Source of all values: a machine-learned model estimating the named method's output, not calculations or measurements. Some random noise has been added.

In this work, the interface segregation energy (referenced to the dopant inside the semiconductor, negative if the best interface site attracts it) for an extra Zr atom between lattice sites at the boundary between Ge(110) and a film of Yb (remark: an idealized interface) at the ML-estimated r²SCAN level is -2.0 eV.
If you need the interfacial segregation energy for the B-on-Si substitution at the plane of contact between MnSi and SiGe(001) (remark: an idealized interface), ML-estimated r²SCAN gives about -1.18 eV.
Result for Li at an interstitial site located at the Ge(001)/TiPt3 (relaxed from COD 1539263) boundary (remark: an idealized interface), ML-estimated r²SCAN level, dopant segregation energy (best interface site relative to the semiconductor interior, negative if the interface is preferred): about -1.2 eV.
Applied to Ni at an interstitial site at the junction of Li and SiGe(110) (remark: an idealized interface), ML-estimated r²SCAN gives the dopant segregation energy (best interface site relative to the semiconductor interior, negative if the interface is preferred) as -0.62 eV.
The table lists the ML-estimated r²SCAN segregation energy (negative when the best interface site is more stable than a site inside the semiconductor) for a substitutional B atom at the SiGe(001) face beneath a layer of Os (remark: an idealized interface) as -1.0 eV.
For a system consisting of Na at an interstitial site at the plane of contact between ScPt3 and Si(001) (remark: an idealized interface), the ML-estimated r²SCAN segregation energy (minimum dopant energy over interface sites minus its energy within the semiconductor) is -1.46 eV.
We report the ML-estimated r²SCAN segregation energy (energy change on moving the dopant from inside the semiconductor to its most stable interface site) for S occupying one Si site at the interface of Si(111) with an overlayer of Mo8P5 (relaxed from COD 1527600) (remark: an idealized interface) as -2.71 eV.
Q: What is the ML-estimated r²SCAN dopant segregation energy (positive if the dopant prefers the semiconductor interior to every interface site) for the Zn_Si substitutional defect sitting between the a-Al0.6Ti0.4O1.7 film and the Si(001) surface (remark: an idealized interface; a learned potential made the glass)? A: 0.19 eV.
The value we adopt for the ML-estimated r²SCAN segregation energy (energy change on moving the dopant from inside the semiconductor to its most stable interface site) of Ni3Sn4 (relaxed from COD 2106093) on Si(001) with a single Cr interstitial at the interface (remark: an idealized interface) is -2.0 eV.
ML-estimated r²SCAN puts the segregation energy for substitutional In on the Si site placed at the V-on-Si(110) interface (remark: an idealized interface) at about -1.52 eV.
The entry for a single B atom replacing Si where Y2In meets Si(111) (remark: an idealized interface) records the ML-estimated r²SCAN segregation energy (dopant energy at the best interface site minus that inside the semiconductor) as -1.1 eV.
The short answer is that the ML-estimated r²SCAN solute segregation energy (energy with the dopant at its preferred interface site less that with it in the semiconductor) for the S_Ge substitutional defect at an interface site in the TaGe2/Ge(111) stack (remark: an idealized interface) is -2.90 eV.
System: substitutional Al on the Ge site at the C49-TiSi2/Ge(111) interface (remark: an idealized interface); functional: ML-estimated r²SCAN; interface segregation energy (referenced to the dopant inside the semiconductor, negative if the best interface site attracts it): -0.57 eV.
Here the segregation energy per atom (most stable interface position minus a position inside the semiconductor) for Nb at an interstitial site at the interface of Ge(110) with an overlayer of ErSi (remark: an idealized interface) is given by ML-estimated r²SCAN as about -2.6 eV.
What does ML-estimated r²SCAN give for the segregation energy (minimum dopant energy over interface sites minus its energy within the semiconductor) of Lu on Si(001) with an extra Mn atom between lattice sites at the interface (remark: an idealized interface)? -2.1 eV.
